Estimates, from a fitted model

For each compound: ML-estimated transverse velocity [km/s]; ML-estimated Debye temperature Θ_D [K]; ML-estimated volume per atom [Å³]; ML-estimated ΔH_f [eV/atom]; ML-estimated Young's modulus [GPa]
Ni4Sb6.8Sn5.2 = 2.39 252 22.6 -0.22 110
LiBr0.8Cl0.2 = 2.19 276 20.3 -1.88 41
Cd1.071Ag0.02Zn0.0089Hg0.0001O = 2.37 334 13.19 -1.31 120
Tb2Ni12As7 = 2.63 342 13.79 -0.59 160
ZnSb2NbCo2 = 2.71 328 17.53 -0.31 150
Hf3GaAu3 = 1.85 226 18.61 -0.58 150
Sn0.95Ga0.05 (space group I4_1/amd) = 1.60 191 27.0 -0.03 49
Ba0.5Mg0.5Co1.9As2 = 2.67 314 17.68 -0.53 120